Rough figures, taken from calculations and perturbed at random.

System: a Σ17(410) grain boundary in Cu with S at interstitial site 1; functional: approximate r²SCAN; segregation energy per defect: -0.81 eV.
Approximate r²SCAN with HSE06 band edges p-type Schottky barrier height for an Ir3La electrode on a-ZrO2 (remark: a learned potential made the glass; doubtful): about 3.98 eV.
For vacancy-assisted diffusion of substitutional calcium on aluminum sites in θ-aluminum oxide (-4 charge state) (remark: r2SCAN's barrier changed by +0.33 eV from the smaller supercell to the larger, so it may not be converged in the cell's size), the upper limit on E_mig for 3D diffusion expected from approximate r²SCAN is 3.2 eV.
The approximate r²SCAN+rVV10 with HSE06 band edges result for the Ev(film) - Ev(substrate) of Imma Zn2SnO4(101) [spinel (111)] on P63/mmc Sc2O2S(0001) is about -1.63 eV.
[approximate r²SCAN] The E(solute at interface) − E(solute in bulk GaAs) for substitutional Sc on the Al or Ga site at the Al0.25Ga0.75As/GaAs(001) heterointerface (0.78×10¹⁴/cm²) is about -0.01 eV.
For the transition level (3+/4+) above Ev for a defect pair of a carbon atom occupying an oxygen lattice site and a niobium atom occupying a hafnium lattice site in baddeleyite-type hafnia, the approximate r²SCAN value is about 1.91 eV.
Within the approximate r²SCAN with HSE06 band edges approximation, the p-type Schottky barrier height for VIr3 deposited on GaAs (110) (remark: this method failed its lab check) takes the value about 0.50 eV.
Applied to a defect pair of a nitrogen atom occupying an oxygen lattice site and a silicon atom occupying a germanium lattice site in hexagonal germania (remark: the host may rearrange around N_O–Si_Ge(+2)), approximate r²SCAN gives the double donor level (+/2+) above Ev as 0.4 eV.
Going by approximate r²SCAN, the grain boundary segregation energy for the lowest-energy site for the W(Pt) alloy at 800 K should be about -1.93 eV.
Modelling a defect pair of a hafnium monovacancy and lithium in an interstitial position in monoclinic hafnia (remark: the host may rearrange around v_Hf–Li_i(0); the host may rearrange around v_Hf(0)) with approximate HSE, one finds that the pair binding energy (neutral defects, positive means attraction) is about 6.1 eV.
Next is a defect pair of a fluorine atom occupying an oxygen lattice site and a nitrogen atom occupying an oxygen lattice site in IGZO (P2/m, alloy in an ordered configuration), where approximate HSE puts the donor level (0/+) below Ec at about 1.7 eV.
If you need the Ec(top layer) - Ec(bottom layer) for 1L-WS2/1L-ZrNI, approximate r²SCAN+rVV10 with HSE06 band edges gives 0.04 eV.
Density functional theory with approximate r²SCAN (Ansatz, unrelaxed) puts the change in n-type Schottky barrier height for substitutional Ga on Si site 1 (3 Ge and 1 Si neighbors) in layer 3 of the a-Ti0.33(Si,Ge)0.67/Si0.5Ge0.5 interface (sample 4) at about 0.49 eV.
Within approximate HSE, the pair binding energy (neutral defects, positive means attraction) for Zn on Al's site next to Zr on Al's site in α-Al2O3 (R-3c) comes to 5.80 eV.
